Approximate values from a learned model (not first-principles results):

Task: estimate the ML-r²SCAN+rVV10 result for SiC(100) [F4̄3m]/MoO₃(100) (remark: this method failed a lab check).
Answer: work per unit area to separate the interface into two free surfaces 2.4 J m-2

Task: estimate the ML-HSE06 result for TiPd₃Se₂S₂ [R3̄c].
Answer: predicted bandgap 0.0 eV

Q: What does ML-r²SCAN give for CsNi₅Te₆Ir₂Pd [P2/m]?
A: The predicted bandgap is 0.0 eV.

Task: estimate the ML-HSEsol result for Al₄In₃TlI₁₆ [P2].
Answer: predicted bandgap 3.5 eV

Q: What does ML-r²SCAN give for the v_Ge⁰ defect in Cu₄Ta₅Ge₄ [I4/m] (Ge-rich)?
A: The formation enthalpy is 2.8 eV.

Task: estimate the ML-HSE06 + spin-orbit coupling result for the InₓAl₁₋ₓAs (x = 0.875)/In₀.₈₁₂₅Al₀.₁₈₇₅As₀.₇₅Sb₀.₂₅ heterojunction, strained to GaAs (001) (remark: this method failed a lab check).
Answer: valence band discontinuity ΔE_v (positive if higher in In₀.₈₇₅Al₀.₁₂₅As) -0.3 eV

Q: What does an ML model of a dielectric-dependent hybrid + spin-orbit coupling give for the K₀.₅Ag₀.₅Ta₀.₇₅Nb₀.₂₅O₃/BiInO₃ heterojunction, strained to CaZrO₃ (001) (remark: this method failed a lab check)?
A: The conduction band discontinuity ΔE_c (positive if higher in BiInO₃) is 0.8 eV.

Q: What does an ML model of a dielectric-dependent hybrid + spin-orbit coupling give for SrTiO3/CaTiO3 on NaTa0.25Nb0.75O3(001) (remark: this method failed a lab check)?
A: The valence band discontinuity ΔE_v (positive if higher in SrTiO₃) is 0.2 eV.

Q: What does ML-HSE06 give for Ga₂Cs₄S₅ [P1̄]?
A: The predicted bandgap is 3.8 eV.

Q: What does ML-r²SCAN+rVV10 give for VTiAt₆ [P3̄1m]?
A: The predicted bandgap is 0.7 eV.

Task: estimate the ML-r²SCAN result for PdRu deposited on a-HfO₂ (remark: a learned potential made the glass; this method failed a lab check).
Answer: effective metal work function 4.6 eV

Q: What does ML-r²SCAN give for the (K_Ta + Ta_K) defect complex in KTaP₂O₈ [R3̄] (charge: 0)?
A: The formation energy of a close antisite pair is 6.0 eV.

Task: estimate the ML-r²SCAN result for TaB on 6H-SiC(0001).
Answer: areal energy density of the interface 3.0 J m-2

Q: What does an ML model of a learned potential give for non-crystalline Ge₂₆Se₄₆Te₂₈?
A: The ρ_mass is 4.5 g/cm^3.

Q: What does ML-r²SCAN+rVV10 with HSE06 band edges give for SnO(001)/ScAl₃N₄(010) [wurtzite (11-20)]?
A: The valence band discontinuity ΔE_v (positive if higher in SnO) is 1.7 eV.

Task: estimate the ML-r²SCAN result for TaNi4Ga5 [P4/mmm].
Answer: incompressibility 175 GPa

Task: estimate the ML-r²SCAN+rVV10 result for non-crystalline 25.8La₂O₃–39ZrO₂–35.2TiO₂ (mol%) (remark: a learned potential made the glass).
Answer: mass density ρ_m 5.5 g/cm^3

Q: What does ML-r²SCAN+U and HSE06 give for Ca2CrSbO6 [C2/m]?
A: The static dielectric constant κ is 15.

Task: estimate the ML-r²SCAN+rVV10 with HSE06 band edges result for BaAu₂P₄(001)/Sb₂Te₂Se(0001).
Answer: valence band discontinuity ΔE_v (positive if higher in BaAu₂P₄) -0.1 eV

Q: What does ML-r²SCAN give for the (001) surface of Rb3Th3Zr4O17 [P21]?
A: The VBM depth below vacuum is 3.6 eV.

Q: What does ML-r²SCAN give for the (101) surface of NiSi [Pnma]?
A: The workfunction is 4.9 eV.

Task: estimate the ML model of a dielectric-dependent hybrid + spin-orbit coupling result for PbSnO3/Sr0.5Pb0.5Hf0.25Ti0.75O3 on LaScO3(001) (remark: this method failed a lab check).
Answer: conduction band discontinuity ΔE_c (positive if higher in Sr₀.₅Pb₀.₅Hf₀.₂₅Ti₀.₇₅O₃) -0.1 eV

Q: What does ML-r²SCAN give for Au₆Pd₂NbThRa₂ [P3̄m1]?
A: The modulus of rigidity is 22 GPa.

Q: What does ML-HSE06 give for non-crystalline Ge₄₇S₄₇Se₆ (remark: a learned potential made the glass)?
A: The predicted energy gap excluding band tails is 2.2 eV.

Task: estimate the ML-LDA result for Pd2B3C2 [P42/nnm].
Answer: predicted bandgap 0.0 eV

Q: What does ML-r²SCAN give for Bi₂Rh [P31m]?
A: The predicted bandgap is 0.0 eV.

Task: estimate the ML-r²SCAN result for Cd₂GePSCl [Cc].
Answer: ε_∞ (r2SCAN) 7.0

Task: estimate the ML-r²SCAN result for the SnPt₅VHfB₂ (011) surface [Pmc2₁].
Answer: surface energy γ 1.5 J m-2

Q: What does ML-r²SCAN+rVV10 with HSE06 band edges give for MgSiN₂(120) with a PdTe(101̄0) overlayer (remark: this method failed a lab check)?
A: The n-type barrier height is 3.5 eV.

Task: estimate the ML-r²SCAN+rVV10, averaged at 300 K result for Zn5CdGa3Ag6F27 [Cm].
Answer: average hole effective mass 18 m₀

Q: What does ML-r²SCAN give for the (101) surface of SrMg4Ir [Pmma]?
A: The workfunction is 2.8 eV.

Q: What does ML-HSE06 give for the NbSc₂YGeO₈ (133̄) surface [C2/c] (from the bulk band edges)?
A: The VBM depth below vacuum is 6.2 eV.